| Crystal | Symmetry | Case | Method | Remark | Result |
|---|---|---|---|---|---|
| YScO3 | Pnma | O migration by the vacancy mechanism, charge: -2, path: the easiest | ML-r2SCAN on a learned potential's paths | - | migration barrier 0.5 eV |
| ReCa2LiN4 | Pmn21 | - | ML-r²SCAN | - | effective hole mass 5 mₑ |
| PrP3O9·5H2O | P-1 | - | ML-r2SCAN+rVV10 | 4f levels left out | estimated Eg 6.2 eV |
| VAl/a-Al2O3, with 2 O/nm² at the interface | - | - | ML-r²SCAN | a learned potential made the glass | work of adhesion Wad for rigid separation 1.9 J m-2 |
| Sn3Se4 | R-3m | - | ML-PBEsol + spin-orbit coupling | - | electron-phonon resistivity at 300 K 81 μΩ cm |
| non-crystalline La0.38Hf0.31Al0.31O1.66 | - | - | ML-r²SCAN | a learned potential made the glass | εs 18 |
| Cd3ZnTe4 | P-43m | V on Zn's site | ML-HSE06 | further charges may be stable | trap level Et − Ev (0/+) 0.7 eV |
| TaON | P21/c | interstitial H (H_{i}) | an ML model of the study of a defect (r2SCAN, against HSE06's band edges) | further charges may be stable | defect formation energy E_f (EF at midgap, most favorable chemical potentials) 0.7 eV |
| GaIn2Cu3Se6 | C2 | Mg substituting for Ga (Mg_{Ga}) | ML-HSE06 | further charges may be stable | trap level Et − Ev (-/0) 0.0 eV |
| WSn2N4 | Pmma | - | ML-r²SCAN | - | estimated Eg 0.0 eV |
| Fe3Pt on Si(001), with segregated F | - | - | ML-r2SCAN with HSE06 band edges | this method failed a lab check | n-type Schottky barrier 0.6 eV |
| Zn7Ca4O11 | R-3m | - | ML-r²SCAN | - | ΔEf -2.1 eV/atom |
| Ga5Rh6Sc | Cmmm | - | ML-r²SCAN | - | ΔEf -0.8 eV/atom |
| Zn5Tc2Ca | Immm | - | ML-r²SCAN | - | ħω_p 3.6 eV |
| LiInS2 | Pna21 | - | ML-r2SCAN+rVV10 | - | ΔEf -1.1 eV/atom |
| BiIn2AsTe3 | P3m1 | (11-20) surface | ML-r2SCAN+rVV10 | - | IP 5.1 eV |
| FeCuRaF7 | C2 | - | ML-HSE06 | - | electronic contribution to the dielectric constant 2.5 |
| amorphous La84Hf16 oxynitride with 8% N | - | - | ML-r2SCAN+rVV10 | a learned potential made the glass | formation energy per atom (E_form) -3.5 eV/atom |
| EuNaN | P42/mmc | neutral vacancy on the N sublattice (V_{N}), N-rich limit | ML-r²SCAN | - | ΔEf 1.8 eV |
| ordered Mg0.5Cd0.5Se | Pmc21 | diffusion of interstitial Se, path: the easiest | ML-HSE06 on a learned potential's paths | - | migration barrier 0.4 eV |
| WSrNF5 | Pmn21 | - | ML-HSE06 | - | electronic contribution to the dielectric constant 2.5 |
| TiIr3 | Fm-3m | - | ML-r²SCAN | - | estimated Eg 0.0 eV |
| Y3Si3Br5O8 | C2/m | - | ML-HSE06 | - | electronic contribution to the dielectric constant 3.0 |
| In2Ca3As4 | C2/c | In on the As site (In_{As}) | ML-DD-RSH-CAM | further charges may be stable | trap level Et − Ev (-/0) 0.5 eV |
| non-crystalline C-Si-H-N (27 at.% Si, 14 at.% H and 4 at.% N, balance C, density 2.423 g/cm³) | - | - | ML-r2SCAN+rVV10 | a learned potential made the glass | formation energy per atom (E_form) 0.3 eV/atom |
| ordered Sr0.8Ba0.2S(101) surface | Immm | from the bulk band edges | ML-HSE06 | - | IP 5.1 eV |
| non-crystalline Sn0.85Al0.08Si0.07O1.96 | - | - | ML-r2SCAN+rVV10 | a learned potential made the glass | material density 6.1 g/cm^3 |
| TiCrAgS4 | P2/m | interstitial S (S_{i}), at the allowed chemical potentials that minimize its formation energy | ML-r2SCAN with HSE06 band edges | further charges may be stable | defect formation energy at mid-gap 1.5 eV |
| amorphous SiO2/HfO2 with an oxide layer of 50% Na and 50% Nb | - | - | ML-r²SCAN | a learned potential made the glass; this method failed a lab check; the HfO2 is largely crystalline | gate threshold voltage shift -1.03 V |
| TaCsS4 | Cm | Ir substituting for Ta (Ir_{Ta}) | an ML model of the study of a defect (r2SCAN+rVV10, against HSE06's band edges) | further charges may be stable | defect formation energy E_f (EF at midgap, most favorable chemical potentials) 1.3 eV |
| CaMg2As2 | P-3m1 | Li on Mg's site | ML-r2SCAN with HSE06 band edges | further charges may be stable | trap level Et − Ev (-/0) 0.0 eV |
| GaAuSe2(100) surface | P42/m | - | ML-r2SCAN+rVV10 | - | IP 6.1 eV |